Estimated by a model fitted to DFT

According to ML-estimated HSE06 hybrid DFT, V_Ga-Li_i in beta-gallium(III) oxide has a binding energy (energy released on pairing) for neutral pair from neutral constituents of 4.49 eV.
According to ML-estimated r2SCAN meta-GGA, diffusion of interstitial molybdenum in garnet YAG in No. 230 (2+ charge state) has a migration barrier of 1.15 eV.
According to ML-HSE06 hybrid DFT, Hf_Ti-Nb_Ti in rutile (titanium dioxide) has a binding energy (energy released on pairing) for (Hf_Ti-Nb_Ti)[0] formed from Hf_Ti[0] + Nb_Ti[0] of -0.02 eV.
According to ML-predicted HSE06 hybrid DFT, Zr on Cd's site next to interstitial C in zinc-blende CdTe in F-43m (remark: shallow levels aren't counted) has a (2+/0) transition level below the conduction band of 0.19 eV.
At the surrogate r2SCAN meta-GGA level, Al migration by the interstitial mechanism in SiGe in F-43m (ordered zinc-blende, charge -1) shows a migration barrier of 1.12 eV.
According to estimated HSE06 hybrid DFT, Sc_Zn-V_Zn in InGaZnO4 (IGZO) in No. 10 (long-range-ordered alloy) (remark: shallow levels aren't counted) has a (+/-) transition level above the valence band of 0.84 eV.
At the ML-HSE06 hybrid DFT level, Ag_C-Sn_C in C (carbon) in No. 227 shows a binding energy (energy released on pairing) for Fermi level at the conduction band minimum of 0.17 eV.
At the ML-HSE06 hybrid DFT level, Cl_O-Cu_i in α-aluminum oxide (remark: shallow levels aren't counted) shows a (4+/3+) transition level above the valence band of 0.51 eV.
At the ML-estimated HSE06 hybrid DFT level, Sb migration by the interstitial mechanism in SnO in P4/nmm (tetragonal, charge -1) shows a migration barrier of 0.75 eV.
According to ML-predicted HSE06 hybrid DFT, V_Ga-N_i in GaN (gallium nitride) has a binding energy (energy released on pairing) for neutral pair from neutral constituents of 4.8 eV.
According to ML-estimated HSE06 hybrid DFT, Br on N's site next to a vacancy of N in wurtzite AlN in P63mc (remark: shallow levels aren't counted) has a (5+/3+) transition level above the valence band of 0.21 eV.
At the ML-HSE06 hybrid DFT level, H_i-Mn_i in rutile tin dioxide in No. 136 shows a binding energy (energy released on pairing) for (H_i-Mn_i)[4+] formed from H_i[+] + Mn_i[3+] of -0.86 eV.
At the ML-predicted HSE06 hybrid DFT level, Cu_W-Co_i in 2H-tungsten diselenide shows a binding energy (energy released on pairing) for (Cu_W-Co_i)[2-] formed from Cu_W[3-] + Co_i[+] of 1.52 eV.
According to estimated HSE06 hybrid DFT, Al on Hf's site next to Be on Hf's site in HfO2 in Pca21 has a binding energy (energy released on pairing) for (Al_Hf-Be_Hf)[3-] formed from Al_Hf[-] + Be_Hf[2-] of 0.05 eV.
At the ML-predicted HSE06 hybrid DFT level, Re on Si's site next to Se on N's site in beta-Si3N4 in P63/m shows a binding energy (energy released on pairing) for Fermi level at the valence band maximum of -1.11 eV.
At the ML-predicted r2SCAN meta-GGA level, diffusion of silicon-site rhenium via silicon vacancies in Si (silicon) (1+ charge state) shows a migration barrier of 2.18 eV.